Machine-learning estimates, not calculations

Task: estimate the estimated r2SCAN+rVV10 result for Fd$\bar{3}$m Ge (110)/Pca2$_1$ CoAsS (120).
Answer: work of separation 1.3 J/m²

Q: What does estimated r2SCAN+rVV10 give for Pm$\bar{3}$m TbMg (110)/Cmce P (010) (remark: this method failed a lab check: work of separation)?
A: The work of separation is 2 J/m².

Q: What does estimated r2SCAN+rVV10 give for R$\bar{3}$m Bi (0001)/P$\bar{6}$m2 NbN (10$\bar{1}$1)?
A: The work of separation is 1.5 J/m².

Task: estimate the estimated r2SCAN+rVV10 result for I4$_1$/amd Sn (100)/Im$\bar{3}$m Cs (110).
Answer: work of separation 0.7 J/m²

Task: estimate the estimated r2SCAN+rVV10 result for I4/mmm Gd$_2$BiO$_2$ (103)/P$\bar{3}$m1 MgBe$_2$N$_2$ (0001) (remark: this method failed a lab check: work of separation).
Answer: work of separation 0.8 J/m²

Q: What does estimated r2SCAN+rVV10 give for R-3m Bi2Te2Se(0001) on P-3m1 SrMg2Bi2(0001)?
A: The work of separation is 0.4 J/m².

Q: What does estimated r2SCAN+rVV10 give for C2/m NbTe$_2$ (20$\bar{1}$)/P6$_3$mc Ru$_7$B$_3$ (0001)?
A: The work of separation is 2.5 J/m².

Task: estimate the estimated r2SCAN+rVV10 result for Fm-3m YSe(100) on Pm-3m Ca3SnO(110) (remark: this method failed a lab check: work of separation).
Answer: work of separation 0.5 J/m²